Estimated by a model fitted to DFT

{"formula": "CaAg(010) (Cmcm)/AlF3(10-14) (R-3c) junction", "xc": "ML-predicted r²SCAN+rVV10", "remark": "this method failed a lab check: work of separation", "work of separation W_sep [J m-2]": 0.9}
{"formula": "rock salt-structured LiF(001)/TiAl(101) interface", "xc": "ML-predicted r²SCAN+rVV10", "remark": "this method failed a lab check: a work of adhesion's change between two substrates", "work of separation W_sep [J m-2]": 0.4}
{"formula": "Sc2C(01-11) (P-3m1)/CuGaSe2(101) (I-42d) junction", "xc": "ML-predicted r²SCAN+rVV10", "remark": "this method failed a lab check: work of separation", "work of separation W_sep [J m-2]": 2}
{"formula": "Pm-3m TmMg(100) on Pca21 ZrO2(100)", "xc": "ML-predicted r²SCAN+rVV10", "remark": "this method failed a lab check: work of separation", "work of separation W_sep [J m-2]": 2.8}
{"formula": "NbGe2(0001) (P6222)/Pt(111) (Fm-3m) junction", "xc": "ML-predicted r²SCAN+rVV10", "work of separation W_sep [J m-2]": 4.5}
{"formula": "P63/mmc Re(0001) on F-43m GaP(100)", "xc": "ML-predicted r²SCAN+rVV10", "remark": "this method failed a lab check: work of separation", "work of separation W_sep [J m-2]": 3.2}
{"formula": "AlN(0001)A (P63mc)/Hf2N2S(0001) (P-3m1) junction", "xc": "ML-predicted r²SCAN+rVV10", "work of separation W_sep [J m-2]": 3.6}
{"formula": "HoTl(100) (Pm-3m)/ZrRh3(100) (Pm-3m) junction", "xc": "ML-predicted r²SCAN+rVV10", "work of separation W_sep [J m-2]": 4.5}
{"formula": "Tm(0001) (P63/mmc)/SnTe(110) (Fm-3m) junction", "xc": "ML-predicted r²SCAN+rVV10", "remark": "this method failed a lab check: work of separation", "work of separation W_sep [J m-2]": 2.2}
{"formula": "orthorhombic perovskite-structured LaInO3(100)/CuPd(110) interface", "xc": "ML-predicted r²SCAN+rVV10", "remark": "this method failed a lab check: a work of adhesion's change between two substrates", "work of separation W_sep [J m-2]": 1.5}
{"formula": "LuIr2(110) (Fd-3m)/Ti2AlN(0001) (P63/mmc) junction", "xc": "ML-predicted r²SCAN+rVV10", "work of separation W_sep [J m-2]": 5.3}
{"formula": "LaBi(100) (Fm-3m)/Ti3AlN(100) (Pm-3m) junction", "xc": "ML-predicted r²SCAN+rVV10", "work of separation W_sep [J m-2]": 1.4}
{"formula": "I4/mcm TiSb2(110) on R-3m B6O(01-12)", "xc": "ML-predicted r²SCAN+rVV10", "remark": "this method failed a lab check: work of separation", "work of separation W_sep [J m-2]": 2.7}
{"formula": "LiPb(10-11) (R-3m)/Ti3Se4(11-20) (P63/m) junction", "xc": "ML-predicted r²SCAN+rVV10", "work of separation W_sep [J m-2]": 0.8}
{"formula": "Rh2P(110) (Fm-3m)/WN(10-10) (P-6m2) junction", "xc": "ML-predicted r²SCAN+rVV10", "work of separation W_sep [J m-2]": 1.8}
{"formula": "O-terminated delafossite-structured PtCoO2(0001)/W(110) interface", "xc": "ML-predicted r²SCAN+rVV10", "remark": "this method has passed no lab check, and failed one on pairs that react", "work of separation W_sep [J m-2]": 4.2}